Properties predicted by machine learning for possibly hypothetical materials (not calculations)

- SrNiGe2 (space group Cmcm), (010) surface: ML-r²SCAN surface formation energy 1.0 J/m^2
- triclinic Ca4P6O19 (space group No. 2), substitutional C on the O site, in the growth that favours it most: ML-r2SCAN with HSE06 band edges (remark: further charges may be stable) defect formation energy E^f for a mid-gap Fermi level 3.1 eV